Neural-network predictions for materials that may not exist (not simulated directly).

When AsSe (arsenic monoselenide) (space group P$\bar{3}$m1, no. 164) is calculated with ML-r2SCAN+rVV10 (remark: without LO-TO splitting), the highest Γ-point phonon frequency is 260 1/cm.